Estimated by a model fitted to DFT

surrogate HSE06 hybrid DFT gives the complex formed by Cr at an interstitial site and a P-for-O substitution in wurtzite BeO [P63mc] a binding energy (positive if they attract) (P_O(-1) + Cr_i(+1) → P_O–Cr_i(0)) of 2.04 eV. surrogate HSE06 hybrid DFT predicts that the complex formed by a Zr-for-Hf substitution and a B-for-Hf substitution in baddeleyite-type HfO2 has a binding energy (positive if they attract) (B_Hf(+1) + Zr_Hf(0) → B_Hf–Zr_Hf(+1)) of 0.08 eV. surrogate HSE06 hybrid DFT predicts that a vacancy of O next to interstitial Be in MgO [Fm-3m] has a binding energy (positive if they attract) (between neutral defects) of 1.1 eV. surrogate HSE06 hybrid DFT predicts that the complex formed by a Zn-for-Si substitution and an Y-for-Si substitution in ZrSiO4 [I41/amd] has a binding energy (positive if they attract) (Fermi level at the valence band's top) of 0.31 eV.